# ML estimates for materials that may not exist

Calculations on Te on Mg's site in Mg2ZnTe3 (Cc) (in the growth that favours it most) with ML-r2SCAN+rVV10 with HSE06 band edges (remark: further charges may be stable) yield a formation energy with Fermi level in mid gap of 1.7 eV.